According to ML-r2SCAN+D4, Cd₂MgBiAs [#160] has an estimated E_gap of 0.00 eV. According to ML-r2SCAN+U, Cs₂FeV₂O₇ [#113] has an estimated E_gap of 1.97 eV. According to ML-r2SCAN+U, Ni₄(NO₂)(NO₃)₇ [#1] has an estimated E_gap of 2.80 eV. According to ML-DFT (r2SCAN), Cu₃TiO₄ [#12] has an estimated E_gap of 0.61 eV.